Ti(0001) on SrO(001) (rock salt structure) by ML-r2SCAN+rVV10 with HSE06 band edges → n-type barrier height 0.54 eV
yttrium palladium bismuthide (YPdBi) in F-43m, H(i), in the growth that favours it most by ML-r2SCAN with HSE06 band edges (remark: further charges may be stable) → midgap formation energy 1.41 eV
Zr5Ti5Sn6 in Amm2 by ML-r²SCAN → heat of formation -0.54 eV per atom
C6H14N2O10 in P-1, C vacancy migration, ion charge: 2, path: the easiest by ML-HSE06 on a learned potential's paths → migration energy barrier 1.11 eV
Ni-doped Ta at 750 K by ML-r²SCAN → segregation free energy at grain boundaries (ΔF_seg) -1.31 eV
Sr3Ti2ZnCu5Ge2 in Pm by ML-GGA-PBEsol → electron-phonon resistivity at 300 K 91 uOhm cm
As4 Bi3 O16 Sb1 in R3 by ML-r²SCAN → electronic dielectric constant 4.04
ScSbO4 in I41md by ML-r2SCAN+rVV10 → effective mass (holes) 1.88 m_0
Pd1 Te2 Th1(0001) in P3m1, from the bulk band edges by ML-r²SCAN → ionization potential 5.40 eV
GeSe(001) (Pnma)/Zr3AlN(001) (Cmcm) interface by ML-r2SCAN+rVV10 (remark: this method failed a lab check) → work of separation W_sep 2.26 J m⁻²
In0.0625Al0.6875Ga0.25As/Hg0.125Zn0.5Cd0.375Se grown on GaAs(001) by ML-HSE06 + spin-orbit coupling (remark: this method failed a lab check) → CBO (Hg0.125Zn0.5Cd0.375Se relative to In0.0625Al0.6875Ga0.25As) -0.85 eV
Ge3 Mo1 P5 in P-3m1 by ML-r2SCAN and r2SCAN+rVV10 → electronic dielectric constant 13.0
kesterite copper zinc silicon selenide by ML-r2SCAN and r2SCAN+rVV10 → low-frequency dielectric constant 10.2
Y10TiSi6Rh11 in P4/mmm by ML-r²SCAN → G-modulus 58 GPa
CaI2·8H2O(111) in P-1, from the bulk band edges by ML-HSE → ionization potential 6.52 eV
Co2 Ga7 N9(0001) in P3m1 by ML-r²SCAN → surface energy 1.53 J m⁻²
Hf3 O8 Sn1 in P2 by ML-r2SCAN+rVV10 → G-modulus 82 GPa
BaTiO3/Ba0.5Sr0.5ZrO3 on Ba0.5Pb0.5Sn0.5Ti0.5O3(001) by an ML model of a dielectric-dependent hybrid + spin-orbit coupling (remark: this method failed a lab check) → CBO (Ba0.5Sr0.5ZrO3 relative to BaTiO3) 1.63 eV
Fm-3m NbN(100) on P63/mmc AlGaO3(0001) by ML-r2SCAN+rVV10 with HSE06 band edges (remark: this method failed a lab check) → n-type barrier height 1.04 eV
film of CoGa(110) (Pm-3m) on Ba2ZrO4(001) (I4/mmm) by ML-r2SCAN+rVV10 with HSE06 band edges (remark: this method failed a lab check) → n-type barrier height 2.23 eV
As2 Nb1 Se4 V2 in P3m1 by ML-r2SCAN+rVV10 → heat of formation -0.72 eV per atom
Al2InGa3As2P4 in P31m, P vacancy by ML-r2SCAN with HSE06 band edges (remark: further charges may be stable) → (+1/0) thermodynamic transition level above the valence band edge 0.92 eV
glassy Si–P–W–O–N (22.1 at.% Si, 9 at.% P, 3.5 at.% W, 42.6 at.% O and 22.9 at.% N) by ML-r²SCAN (remark: a learned potential made the glass) → DC dielectric constant 6.18
glassy Si–Sr–Ca–O–N (29.1 at.% Si, 12.5 at.% Sr, 3.1 at.% Ca, 18.2 at.% O and 37 at.% N) by ML-r2SCAN+rVV10 (remark: a learned potential made the glass) → mass density (ρ) 3.45 g/cc